Surrogate-model predictions

Formula; Space group; Case; Functional; Migration barrier [eV]
HfSiO₄; I4₁/amd; interstitial vanadium diffusion, zircon-type, 1+ charge state; surrogate DFT-r2SCAN; 0.9
SiC; P6₃mc; vacancy-mediated niobium diffusion on the carbon sublattice, 4H, 2+ charge state; estimated DFT-r2SCAN; 5.11
InP; -; vacancy-mediated iodine diffusion on the phosphorus sublattice, 3+ charge state; ML-estimated DFT-r2SCAN; 2.4
ZnO; -; Ruᵢ migration, 2+ charge state; surrogate DFT-r2SCAN; 1.56
Sc2O3; Ia-3; Ca migration by the interstitial mechanism, bixbyite, charge +2; surrogate DFT-r2SCAN; 1.84
HfO₂; P2₁/c; Cᵢ migration, monoclinic, neutral charge state; ML-DFT-HSE06; 2.3
Si3N4; P63/m; Ti migration by the interstitial mechanism, β-phase, charge +4; surrogate DFT-HSE06; 0.6
NiSi; Pnma; vacancy-mediated carbon diffusion on the nickel sublattice, orthorhombic; ML-estimated DFT-r2SCAN; 2.38
TiO2; P42/mnm; Fe migration by the vacancy mechanism, rutile, on Ti's site, paired with a vacancy of Ti, charge -5; estimated DFT-HSE06; 1.66
BAs; F-43m; vanadium migration by the interstitial mechanism, zinc-blende, charge +2; ML-estimated DFT-r2SCAN; 2.75
In₂O₃; Ia3̄; vacancy-mediated sodium diffusion on the indium sublattice, bixbyite, 5- charge state; ML-estimated DFT-HSE06; 1.92
CaF₂; Fm3̄m; vacancy-mediated potassium diffusion on the calcium sublattice, fluorite-type, 3- charge state; estimated DFT-r2SCAN; 2.08